Approximate values from a learned model for real and hypothetical materials (not calculations):

La3Ti2Al4Ag3Ir (Pmma) by ML-r2SCAN → highest plasma frequency 2.53 eV
HfPdPtCu (I-4m2) by ML-r2SCAN → wavelength (dip in reflectance) 486 nm
SmBi2Hf2 (I4/mmm) by ML-r2SCAN → interband ε2 (1.25 eV) 20.1
CaPd$_2$AsP (I4/mmm) by ML-r2SCAN → cohesive energy 4.13 eV/atom
Sr$_2$TaCu$_6$ (P$\bar{3}$m1) by ML-r2SCAN → interband ε2 (3 eV) 9.2
AgAuBi (F-43m) by ML-r2SCAN → cohesive energy with spin-orbit coupling 2.66 eV/atom
Ca$_4$Cu$_3$Se$_4$S$_4$ (I$\bar{4}$2m) by ML-r2SCAN → elastic constant (C12) 43 GPa
CoThTe$_3$ (Pnma) by ML-r2SCAN → distance to the next conduction band of its spin 0.01 eV